Compound	Space group	Theory	Efficiency of an ideal solar cell 0.5 μm thick by direct absorption [%]
Rb4Ce3PuGa2S11	R-3m, no. 166	ML-r2SCAN+rVV10 shifted to the HSE06 gap	5.2
Li4CrAsO6	C2	ML-r2SCAN+U shifted to the HSE06 gap	0.0
MgAc2H8	Immm	ML-r2SCAN shifted to the HSE06 gap	0.7
NH4Gd(C2O4)2·H2O	P2/c, no. 13	ML-r2SCAN+rVV10 shifted to the HSE06 gap	0.0
C10H22Cl4N2Pt	P21/c	ML-r2SCAN+rVV10 shifted to the HSE06 gap	0.2
MgMn3(P2O7)2	P21/c, no. 14	ML-r2SCAN+U shifted to the HSE06 gap	0.0
NiMnFeO4	P21/c, no. 14	ML-r2SCAN+U shifted to the HSE06 gap	11.4
KNi3P3O8F6	C2/c, no. 15	ML-r2SCAN shifted to the HSE06 gap	0.0
Ta4H12Cu2F4N2O4	C2/c, no. 15	ML-r2SCAN+rVV10 shifted to the HSE06 gap	7.0
K2GdBiO4	P-3m1, no. 164	ML-r2SCAN shifted to the HSE06 gap	0.6
Mn2(SO4)3	P-1, no. 2	ML-r2SCAN+U shifted to the HSE06 gap	7.0
NaDyTi2O6	Pmn21, no. 31	ML-r2SCAN shifted to the HSE06 gap	0.0
Rb2TeF8	Imm2, no. 44	ML-r2SCAN shifted to the HSE06 gap	0.0
LiTlSrF6	Pca21, no. 29	ML-r2SCAN shifted to the HSE06 gap	0.0
Cs2SrO2	Ibam, no. 72	ML-r2SCAN shifted to the HSE06 gap	0.4
Cs4MgI6	P-4m2, no. 115	ML-r2SCAN+rVV10 shifted to the HSE06 gap	0.0